Q: What does ML-r2SCAN meta-GGA give for the orthorhombic AgCuSbS₄(011) surface (space group Imma, orthorhombic)?
A: The surface energy is 0.32 J/m2.

Task: estimate the ML-r2SCAN meta-GGA result for the hexagonal Zr₃Mn₂In₃(303̄1) surface (space group P6̄2m, hexagonal).
Answer: surface energy 1.45 J/m2

Task: estimate the ML-r2SCAN meta-GGA result for the monoclinic Zr₅TaC₅(101̄) surface (space group Cm, monoclinic).
Answer: surface energy 1.89 J/m2

Task: estimate the ML-r2SCAN meta-GGA result for the triclinic MgIn₄Te₇(012̄) surface (space group P1, triclinic).
Answer: surface energy 0.34 J/m2

Q: What does ML-r2SCAN meta-GGA give for the rhombohedral Ni₄AlGe₃(31̄2̄1) surface (space group R3, rhombohedral)?
A: The surface energy is 1.16 J/m2.

Task: estimate the ML-r2SCAN meta-GGA result for the monoclinic MgRhSn₂(201̄) surface (space group C2/m, monoclinic).
Answer: surface energy 0.77 J/m2

Task: estimate the ML-DFT (PBEsol) result for the rhombohedral Ti₆InC(0001) surface (space group R3̄, rhombohedral).
Answer: surface energy 2.02 J/m2

Task: estimate the ML-r2SCAN meta-GGA result for the orthorhombic Ag₃Ge₄(015) surface (space group Immm, orthorhombic).
Answer: surface energy 0.50 J/m2

Task: estimate the ML-r2SCAN meta-GGA result for the orthorhombic Sr₃Mg₈Mn₃Cu₄(101) surface (space group Fmm2, orthorhombic).
Answer: surface energy 0.81 J/m2

Task: estimate the ML-r2SCAN meta-GGA result for the tetragonal Zr₂NbVZn(101) surface (space group I4mm, tetragonal).
Answer: surface energy 1.91 J/m2

Q: What does ML-r2SCAN meta-GGA give for the orthorhombic Zn₆In₂AlAs₃Se₆(010) surface (space group Imm2, orthorhombic)?
A: The surface energy is 0.45 J/m2.

Q: What does ML-r²SCAN+U give for the monoclinic SrFeP₂O₇(100) surface (space group P2₁/c, monoclinic)?
A: The surface energy is 0.72 J/m2.